Output of a DFT surrogate for materials that may not exist (not simulated directly):

At the ML-r²SCAN level, orthorhombic Li2Cr3TaS8 in Pmna shows a mean electron mass of 0.91 electron masses.
According to ML-r²SCAN, monoclinic NaCuBiF6 in P2 has a mean electron mass of 24.8 electron masses.
According to ML-r2SCAN+U, tetragonal BaSrMn2O5 in P4/mmm has a mean electron mass of 1.02 electron masses.
At the ML-r2SCAN+U level, monoclinic Ca2MnCrF12 in C2/c shows a mean electron mass of 15.1 electron masses.